Estimates, from a fitted model

YbN2B2C [I4/mmm, #139]'s room-temperature ML-estimated elastic constant C11 is 360 GPa.

The room-temperature ML-estimated elastic constant C11 of Fe<sub>0.99</sub>Pt<sub>0.01</sub>O<sub>2</sub>H<sub>2</sub> is 118 gigapascals.